Properties predicted by machine learning for possibly hypothetical materials (not calculations)

Crystal, Symmetry, System, Theory, Remark, Result
"V₃Si(110) grown on TlI(010), fit 2", -, -, ML-r²SCAN+rVV10, this method failed a lab check, ideal work of separation (W_sep) 1.5 J m⁻²
ordered Ba₀.₅Ca₀.₅S, "R3̄m, no. 166", (101̄4) slab, ML-r²SCAN+rVV10, -, surface energy γ 0.5 J m⁻²